Estimated by a model fitted to DFT

We ran estimated r2SCAN+rVV10 on MoN(112̄0) on tetragonal YSi₂(103) and found that its work of separation is 2.5 J/m².

We ran estimated r2SCAN+rVV10 on LaPb₃(100) on tetragonal HfO₂(100) (remark: this method failed a lab check: work of separation) and found that its work of separation is 1.2 J/m².

When I4/mmm MoSi2(101) on Cmcm YSi(010) is calculated with estimated r2SCAN+rVV10, the work of separation is 2.8 J/m².

We ran estimated r2SCAN+rVV10 on Cd(0001) on Y-ended YB2(0001) (aluminium diboride structure) (remark: this method has passed no lab check, and failed one on pairs that react) and found that its work of separation is 1.7 J/m².

When Be(0001) on top of Ni₂Si(100) is calculated with estimated r2SCAN+rVV10 (remark: this method has passed no lab check, and failed one on pairs that react), the work of separation is 3.2 J/m².

When V(110) on top of Zr-terminated SrZrO₃(010) is calculated with estimated r2SCAN+rVV10 (remark: this method failed a lab check: a work of adhesion's change between two substrates), the work of separation is 2.1 J/m².

When W₅Si₃(110) on LaOF(100) is calculated with estimated r2SCAN+rVV10 (remark: this method failed a lab check: work of separation), the work of separation is 1.6 J/m².

We ran estimated r2SCAN+rVV10 on FePd(001) on Nb₃Te(110) and found that its work of separation is 5.1 J/m².

When YTaO₄(010) on BaO(100) is calculated with estimated r2SCAN+rVV10, the work of separation is 0.7 J/m².

We ran estimated r2SCAN+rVV10 on Zn(0001) on top of Y₂Si₂O₇(110) (remark: this method failed a lab check: a work of adhesion's change between two substrates) and found that its work of separation is 0.7 J/m².

When YSi(001) on TcP₃(100) is calculated with estimated r2SCAN+rVV10 (remark: this method failed a lab check: work of separation), the work of separation is 2 J/m².

We ran estimated r2SCAN+rVV10 on IrSi(011) on Na(110) and found that its work of separation is 1.6 J/m².

When CuGaS₂(110) on Gd₃NbO₇(100) is calculated with estimated r2SCAN+rVV10, the work of separation is 1.4 J/m².

We ran estimated r2SCAN+rVV10 on Os(0001) on top of Al-terminated Ta₂AlC(0001) (remark: this method has passed no lab check, and failed one on pairs that react) and found that its work of separation is 4.6 J/m².

When V₃B₂(110) on Mo(100) is calculated with estimated r2SCAN+rVV10, the work of separation is 5.2 J/m².

We ran estimated r2SCAN+rVV10 on MgV₂O₆(001) on Al₂TiO₅(010) and found that its work of separation is 1.2 J/m².

We ran estimated r2SCAN+rVV10 on NiSb₂(010) on Na(111) and found that its work of separation is 1.4 J/m².

We ran estimated r2SCAN+rVV10 on Ti(101̄1) on WC(101̄0) and found that its work of separation is 6 J/m².

When NbTe₂(101̄) on NaF(100) is calculated with estimated r2SCAN+rVV10 (remark: this method failed a lab check: work of separation), the work of separation is 0.2 J/m².

When NiAs(101̄0) on AlB₂(0001) is calculated with estimated r2SCAN+rVV10, the work of separation is 1.8 J/m².

We ran estimated r2SCAN+rVV10 on HfN(100) on Hf₃Si₂(111) and found that its work of separation is 2.6 J/m².

We ran estimated r2SCAN+rVV10 on CoSn₂(100) on GaSb(110) (remark: this method failed a lab check: work of separation) and found that its work of separation is 0.9 J/m².

When MgB₄(101) on BaS(100) is calculated with estimated r2SCAN+rVV10, the work of separation is 1.3 J/m².

We ran estimated r2SCAN+rVV10 on NbSe₂(0001) on Mo₃Si(100) and found that its work of separation is 2.2 J/m².

When AuSn₄(001) on CdF₂(111) is calculated with estimated r2SCAN+rVV10 (remark: this method failed a lab check: work of separation), the work of separation is 0.4 J/m².

We ran estimated r2SCAN+rVV10 on PdCu₃(110) on Pb(110) and found that its work of separation is 2.4 J/m².

When Nb₂GaC(0001) on LaRh₂(111) is calculated with estimated r2SCAN+rVV10, the work of separation is 3.4 J/m².

We ran estimated r2SCAN+rVV10 on TiRu(110) on LaGa₂(0001) and found that its work of separation is 3.5 J/m².

We ran estimated r2SCAN+rVV10 on Y₂Ti₂O₇(100) on SnTe(100) and found that its work of separation is 0.5 J/m².

We ran estimated r2SCAN+rVV10 on Nb₅Te₄(100) on ZrSi(010) and found that its work of separation is 0.9 J/m².

We ran estimated r2SCAN+rVV10 on V₃Sb(111) on MnPS₃(001) (remark: this method failed a lab check: work of separation) and found that its work of separation is 2.5 J/m².

We ran estimated r2SCAN+rVV10 on VIr₃(100) on MnS(100) (remark: this method failed a lab check: work of separation) and found that its work of separation is 2.5 J/m².